Crystal; Symmetry; Functional; Result
Ba2TiHf2O8; P4bm; ML-DFT-r2SCAN; static εr 25.9
Ru3CuO3; P4_2/mnm; ML-r²SCAN+U; formation energy -0.59 eV per atom